Surrogate-model predictions

| compound | symmetry | case | method | remark | result |
|---|---|---|---|---|---|
| diamond cubic Si | - | palladium on the silicon site next to a Li_i interstitial | surrogate HSE06 | shallow levels aren't counted | ε(+1/0) referenced to the valence band edge 0.49 eV |
| beta-Ga2O3 | C2/m | complex of Ba substituting for Ga and an extra, interstitial Ga atom | estimated HSE06 | shallow levels aren't counted | transition level above valence band (+3/+2) 0.26 eV |
| monoclinic ZrO2 | P21/c | indium replacing a zirconium atom paired with a copper interstitial | ML-HSE06 | shallow levels aren't counted | +2/+1 level, VBM-referenced 0.65 eV |
| cubic BN | - | K_B-Ta_B pair | ML-estimated HSE06 | shallow levels aren't counted | location of ε(-1/-2) above the valence band edge 5.26 eV |
| zinc-blende GaAs | - | Mg atom occupying a Ga site beside Mg at a Ga site | ML-HSE06 | shallow levels aren't counted | (-1/-2) level measured from the valence band maximum 0.27 eV |
| wurtzite ZnO | - | nearest-neighbor pair of interstitial lithium and interstitial fluorine | ML-predicted HSE06 | shallow levels aren't counted | position of the +1/0 level above the VBM 0.15 eV |
| HfZrO4 | Pc | complex of substitutional Ga on the Zr site and the Be_Zr substitutional defect at nearest-neighbour separation, an ordered alloy | ML-predicted HSE06 | shallow levels aren't counted | +1/0 thermodynamic level (from VBM) 0.91 eV |
| crystalline InGaZnO4, with Ga and Zn ordered in rows | - | Sn on the In sublattice next to a single Ta atom replacing Zn | ML-HSE06 | shallow levels aren't counted | transition level for +4/+3 relative to the VBM 2.18 eV |